Predictions of a model fitted to DFT for possibly hypothetical materials (not simulated directly).

We ran ML-DFT-r2SCAN on the (101) surface of NiBe4In in P4/nmm and found that its work function Φ is 4.3 eV. When the (101) facet of Cu4 Y5 Zn1 in No. 71 is calculated with ML-DFT-r2SCAN, the work function Φ is 3.0 eV.